Predictions of a model fitted to DFT for known or invented materials.

Calculations on Sr6Ca3Al2Ga3Ni(10-11) [#187] with ML-DFT-r2SCAN yield a r2SCAN-calculated hydrogen adsorption energy ΔE_H of -0.80 eV.
Calculations on LiGa(21-30) [#194] with ML-DFT-r2SCAN yield an electron work function of 3.71 eV.
Calculations on the (100) surface of La2O3 [Pnma] (from the bulk band edges) with ML-DFT-HSE06 yield an IP of 6.20 eV.
Calculations on SbO2(010) [#52] with ML-DFT-r2SCAN yield an IP of 5.81 eV.
Calculations on the (02-21) surface of Mn7Ru6 [R-3m] with ML-DFT-r2SCAN yield an electron work function of 4.27 eV.
With an ML model of a dielectric-dependent hybrid + SOC, we obtain for the KSbO3/NaSbO3 interface on Ca0.5Pb0.5Sn0.5Ti0.5O3(001) (remark: this method failed a lab check) a band offset CBM(NaSbO3) − CBM(KSbO3) of 1.23 eV.
With ML-DFT-HSE06, we obtain for TlPb2AsO4 [Pmn21] an estimated E_gap of 2.77 eV.
Calculations on RbNa2TlCl6 [#146] with ML-r2SCAN+rVV10 yield a hole mass of 14.6 m_e.
With ML-DFT-PBEsol, we obtain for K2NpF8 [#139] a rigidity modulus of 9.0 GPa.
With ML-DFT-r2SCAN, we obtain for Li3Co3Si8Pd8 [#71] a compression modulus of 151 GPa.
With ML-DFT-r2SCAN, we obtain for Mo in the Co matrix (T = 500 K) an intergranular segregation free energy of -0.28 eV.
Calculations on the (110) surface of Ca5Si3 [C2/m] with ML-DFT-r2SCAN yield a γ_surf of 0.78 J m-2.
Calculations on CaNi2O3 [Cmcm] with ML-DFT-r2SCAN yield an isotropic average of the lattice thermal conductivity tensor at 300 K without isotopic disorder (phonon Boltzmann equation, r2SCAN meta-GGA) of 9.9 W/m-K.
Calculations on β-Al1.5In0.5O3/β-Al1.5Ga0.5O3 on β-Ga2O3(−201) with an ML model of a dielectric-dependent hybrid + SOC (remark: this method failed a lab check) yield a band offset CBM(β-Al1.5Ga0.5O3) − CBM(β-Al1.5In0.5O3) of 0.19 eV.
Calculations on Pu3Pb2Se6O4 [#15] with ML-r2SCAN+rVV10 (remark: without LO-TO splitting) yield an ω_max(Γ) of 548 cm^-1.
Calculations on Pm-3m SrTiO3(110) on P63/mmc SrIn2P2(0001) with ML-r2SCAN+rVV10 (remark: this method failed a lab check) yield a work of separation of 1.00 J m-2.
With ML-r2SCAN+D3, we obtain for amorphous silicon-antimony-tellurium (16 at.% Si, 10 at.% Sb and 74 at.% Te) (remark: a learned potential made the glass) an energy of formation of 0.05 eV/atom.
With ML-DFT-r2SCAN, we obtain for a-Si-B-P-O (cation ratio Si:B:P = 70:23:7) (remark: a learned potential made the glass) a static relative permittivity of 3.74.
Calculations on a Se substitutional on As in ordered Ga0.25Al0.75As [#215] with ML-r2SCAN with HSE06 band edges (remark: further charges may be stable) yield an ε(+1/0) − Ev of 1.90 eV.
Calculations on RbCs2CdF5 [#11] with ML-DFT-r2SCAN yield a conduction-band effective mass of 0.57 m_e.
Calculations on Ba7Hf3As2F20 [#119] with ML-DFT-r2SCAN yield an estimated E_gap of 2.37 eV.
With ML-DFT-HSE06, we obtain for BaSnCr2O6 [R3] a high-frequency relative permittivity of 4.40.
With ML-r2SCAN+rVV10, we obtain for a-(Ti0.56Si0.4Te0.04)O2 (remark: a learned potential made the glass) a formation energy E_f of -3.05 eV/atom.
With ML-r2SCAN+rVV10, we obtain for Sb2Te2S [#2] a hole mass of 0.39 m_e.